Estimates, from a fitted model

For each compound: ML-estimated bulk modulus [gigapascals]; ML-estimated atomic volume [Å³]; ML-estimated enthalpy of formation from the elements [eV/atom]; ML-estimated Debye temperature [K]
Fe7LaO12 is 190, 10.77, -2.0, 550
Zn0.96Cu0.03Pb0.01C0.53Si0.47O3 is 110, 10.46, -2.1, 500
Ba2CaNbO6 is 120, 15.05, -3.2, 420
YbTe0.874Se0.046 is 46, 31.7, -1.8, 190
Fe1.48Mg0.52SiO4 is 140, 10.63, -2.5, 570
Zr0.97Ti0.03C0.94 is 220, 13.20, -1.1, 700
Ca0.9Mg0.987Mn0.002Fe0.01C2.101O6 is 100, 10.50, -2.4, 590
CoNiP8 is 130, 14.78, -0.35, 590
TmBiO3 is 90, 14.81, -2.6, 290
Bi2SrZn2 is 44, 28.7, -0.43, 180
AgGe2Sb3 is 56, 28.6, 0.05, 210
AlC0.7N0.3Ti2 is 150, 13.58, -0.9, 700
Cs0.83Cd0.172Fe1.548Se2 is 24, 27.1, -0.77, 170
Nd9Se14 is 74, 25.9, -2.2, 250
P3Rh7 (R3, No. 146) is 230, 13.64, -0.68, 360
Ni4O9Ta2 is 190, 10.49, -2.1, 490
Al3Nb5 is 170, 17.01, -0.30, 420
ZrTeBr (P4/nmm) is 28, 28.2, -1.3, 180
Cu0.37Fe0.63 (Fm-3m) is 130, 12.20, 0.10, 360
ReMnCoFe is 200, 12.48, -0.05, 390
Ir0.45Ru0.55 is 330, 13.77, -0.03, 460
EuO9P3 is 57, 13.31, -2.7, 400
Si0.01C0.99O2 (Pa-3, No. 205) is 9, 14.51, -1.4, 210
GeSSn is 42, 23.0, -0.29, 240